A fitted model's guesses for known or invented materials (not simulated directly):

amorphous Si46Sc34Ir20 oxynitride with 18% N | ML-r2SCAN (remark: a learned potential made the glass) | static dielectric constant 11.4
(In$_{2}$O$_{3}$)$_{0.227}$(SnO$_{2}$)$_{0.331}$(ZnO)$_{0.258}$(WO$_{3}$)$_{0.184}$ glass | ML-r2SCAN (remark: a learned potential made the glass) | static dielectric constant 15.8
(HfO$_{2}$)$_{0.663}$(B$_{2}$O$_{3}$)$_{0.227}$(SiO$_{2}$)$_{0.11}$ glass | ML-r2SCAN (remark: a learned potential made the glass) | static dielectric constant 11.2
Si$_{23}$Te$_{36}$S$_{41}$ glass | ML-r2SCAN (remark: a learned potential made the glass) | static dielectric constant 9.2
amorphous La₀.₆Ta₀.₃₄Hf₀.₀₆O₁.₈₇ | ML-r2SCAN (remark: a learned potential made the glass) | static dielectric constant 22.4
Ga$_{5}$Sb$_{95}$ glass | ML-r2SCAN (remark: a learned potential made the glass) | static dielectric constant 33.0
amorphous Ta37Sc25Ti22W16 oxide | ML-r2SCAN (remark: a learned potential made the glass) | static dielectric constant 18.8
amorphous Zn40Ga35Ge14Al11 oxide | ML-r2SCAN (remark: a learned potential made the glass) | static dielectric constant 11.0
Hf$_{0.56}$B$_{0.44}$O$_{1.145}$N$_{0.423}$ glass | ML-r2SCAN (remark: a learned potential made the glass) | static dielectric constant 14.3
(ZnO)$_{0.64}$(TeO$_{2}$)$_{0.36}$ glass | ML-r2SCAN (remark: a learned potential made the glass) | static dielectric constant 15.3
(SiO$_{2}$)$_{0.697}$(WO$_{3}$)$_{0.277}$(K$_{2}$O)$_{0.026}$ glass | ML-r2SCAN (remark: a learned potential made the glass) | static dielectric constant 5.44
(SiO$_{2}$)$_{0.79}$(SrO)$_{0.21}$ glass | ML-r2SCAN (remark: a learned potential made the glass) | static dielectric constant 5.99